Crystal	Symmetry	Theory	Estimated band-gap energy [eV]
Bi₂GdO₄I	No. 123	ML-HSE06	2.13
Pa₂LaN₃Cl₄	No. 176	ML-HSE06	3.23
RuGe₄P₄	No. 1	ML-GW (G₀W₀@r²SCAN)	1.60
cadmium indium sulfide (CdIn₂S₄)	No. 227	ML-HSE06	2.20